# Estimates from a network trained on simulations for known or invented materials (not first-principles results)

[ML-r2SCAN+rVV10] 1L SnO supported on RuAl(110): unrelaxed work of separation W_sep = 2.0 J/m2
[ML-r2SCAN+rVV10] 1L MoTe2 supported on Mo(110): unrelaxed work of separation W_sep = 1.6 J/m2
[ML-r2SCAN+rVV10] 1L MoSe2 supported on Hf(10-10): unrelaxed work of separation W_sep = 2.3 J/m2
[ML-r2SCAN+rVV10] 1L SnO supported on Td-MoTe2: unrelaxed work of separation W_sep = 0.2 J/m2
[ML-r2SCAN+rVV10] monolayer WS2 on TiSe2: unrelaxed work of separation W_sep = 0.3 J/m2
[ML-r2SCAN+rVV10] 1L SnS2 supported on CuZn(110): unrelaxed work of separation W_sep = 4.7 J/m2
[ML-r2SCAN+rVV10] 1L Sb2Te3 supported on Co(10-10): unrelaxed work of separation W_sep = 2.3 J/m2
[ML-r2SCAN+rVV10] 1L BiOCl supported on Pd(110): unrelaxed work of separation W_sep = 0.8 J/m2
[ML-r2SCAN+rVV10] monolayer PtS2 on Au(110): unrelaxed work of separation W_sep = 0.9 J/m2
[ML-r2SCAN+rVV10] monolayer GaTe on WSi2(110): unrelaxed work of separation W_sep = 0.9 J/m2
[ML-r2SCAN+rVV10] 1L GaTe supported on Sn(100): unrelaxed work of separation W_sep = 0.3 J/m2
[ML-r2SCAN+rVV10] 1L WSe2 supported on IrO2(110): unrelaxed work of separation W_sep = 0.5 J/m2